Surrogate-model predictions

Compound & Method & Remark & Work of separation [J/m²] \\
\hline
orthorhombic TiSi(001)/tetragonal TaO$_{2}$(100) interface & estimated r2SCAN+rVV10 & - & 1.59 \\
CsCl-type VTc(110)/monoclinic TaSb$_{2}$(20$\bar{1}$) interface & estimated r2SCAN+rVV10 & - & 2.87 \\
cubic Laves phase LuIr$_{2}$(111)/tetragonal Pt$_{2}$Si(101) interface & estimated r2SCAN+rVV10 & - & 3.51 \\
P-3m1 TiTe2(0001) on Fm-3m NaF(100) & estimated r2SCAN+rVV10 & this method failed a lab check: work of separation & 0.19 \\
Al(001) on an ε-TaN-structured TaN(10$\bar{1}$1) substrate & estimated r2SCAN+rVV10 & this method has passed no lab check, and failed one on pairs that react & 2.64 \\
cementite-type Cr$_{3}$C(010)/cubic SrMg(111) interface & estimated r2SCAN+rVV10 & - & 2.6 \\
cubic Cu$_{3}$Au(110)/trigonal SiTe$_{2}$(0001) interface & estimated r2SCAN+rVV10 & - & 1.53 \\
orthorhombic AuSn$_{4}$(001)/tetragonal SnO$_{2}$(110) interface & estimated r2SCAN+rVV10 & this method failed a lab check: work of separation & 1.04 \\